Estimates, from a fitted model

# ML-estimated forbidden gap [electron-volts]; ML-estimated high-frequency dielectric constant; ML-estimated highest zone-centre phonon frequency [cm⁻¹]
RbCdPS₄ = 3.32, 4.30, 560
BiI₀.₁₈Br₀.₈₂ = 0.25, 9.0, 150
Rb₃HfAg₅PbS₇ = 1.68, 6.0, 340
Pnma Ba3O6S0.96Te0.04 = 4.65, 3.15, 1100
Pb0.93Ag0.07Se = 0.32, 20.7, 73
KHg₅Cl₁₁ = 3.87, 3.43, 330
Lu₀.₅₄Dy₀.₄₆VO₄ = 3.63, 4.01, 910
Nb6AsSb3O25 = 3.58, 4.26, 980